Machine-learning estimates, not calculations

Crystal; Theory; Remark; Result
face-centered cubic Pb (100)/hexagonal TaSi₂ (0001) interface; ML-predicted r2SCAN+rVV10; -; separation work 1.61 J m-2
cubic NdSe (100)/orthorhombic FeAl₆ (001) interface; ML-predicted r2SCAN+rVV10; -; separation work 1.46 J m-2
orthorhombic BaMgF₄ (010)/monoclinic Cu₂SiS₃ (010) interface; ML-predicted r2SCAN+rVV10; -; separation work 0.44 J m-2
tetragonal SnF₄ (001)/tetragonal CuInSe₂ (110) interface; ML-predicted r2SCAN+rVV10; -; separation work 0.43 J m-2
P63/mmc Dy(0001) on Pm-3m NbRh3(111); ML-predicted r2SCAN+rVV10; -; separation work 3.94 J m-2
hexagonal Ta₂AlC (0001)/tetragonal Zr₂Ni (211) interface; ML-predicted r2SCAN+rVV10; -; separation work 4.6 J m-2
NaCl-type HoS (100)/tetragonal NbRu (111) interface; ML-predicted r2SCAN+rVV10; -; separation work 2.64 J m-2
P63/mmc ScTe(10-10) on P-3m1 La2O2S(0001); ML-predicted r2SCAN+rVV10; this method failed a lab check: work of separation; separation work 0.67 J m-2
WC-type ZrTe (11-20)/CaCu5-type YCo₅ (10-10) interface; ML-predicted r2SCAN+rVV10; -; separation work 2.98 J m-2
D03-ordered Fe₃Al (100)/hexagonal PdTe (10-10) interface; ML-predicted r2SCAN+rVV10; -; separation work 2.59 J m-2
cubic YZn (100)/monoclinic InTaO₄ (010) interface; ML-predicted r2SCAN+rVV10; this method failed a lab check: work of separation; separation work 3.2 J m-2
hexagonal PdTe (10-10)/cubic Ge (100) interface; ML-predicted r2SCAN+rVV10; this method failed a lab check: work of separation; separation work 1.17 J m-2
cubic YPd₃ (100)/hexagonal close-packed Lu (10-10) interface; ML-predicted r2SCAN+rVV10; -; separation work 4.33 J m-2
Rh (111)/anti-CdI2-structured Nb₂C (01−12) interface; ML-predicted r2SCAN+rVV10; this method has passed no lab check, and failed one on pairs that react; ideal work of separation (W_sep) 4.47 J m-2
α-W (111)/orthorhombic Ag₃Sn (001) interface; ML-predicted r2SCAN+rVV10; -; separation work 3.12 J m-2
Ta(110) on W5Si3(101) (W5Si3 structure); ML-predicted r2SCAN+rVV10; this method has passed no lab check, and failed one on pairs that react; ideal work of separation (W_sep) 4.75 J m-2
CrB-type NiB (111)/monoclinic Ni₃Sn₄ (100) interface; ML-predicted r2SCAN+rVV10; -; separation work 2.71 J m-2
hexagonal ZrNi₃ (0001)/cubic HfRu (110) interface; ML-predicted r2SCAN+rVV10; -; separation work 4.42 J m-2
Fm-3m Al(110) on P4/nmm LaCuOSe(102); ML-predicted r2SCAN+rVV10; this method failed a lab check: work of separation; separation work 1.2 J m-2
monoclinic Nb₆C₅ (11-1)/hexagonal MoS₂ (0001) interface; ML-predicted r2SCAN+rVV10; this method failed a lab check: work of separation; separation work 1.36 J m-2
bcc Cr (110)/hexagonal Dy (10-10) interface; ML-predicted r2SCAN+rVV10; -; separation work 2.86 J m-2
tetragonal Ti₂N (110)/cubic ThN (111) interface; ML-predicted r2SCAN+rVV10; -; separation work 3.04 J m-2
P-3m1 Sb2Te(0001) on P63/mmc Tc(10-10); ML-predicted r2SCAN+rVV10; -; separation work 2.33 J m-2
monoclinic Cu₆Sn₅ (100)/cubic perovskite KMgH₃ (110) interface; ML-predicted r2SCAN+rVV10; this method failed a lab check: work of separation; separation work 0.86 J m-2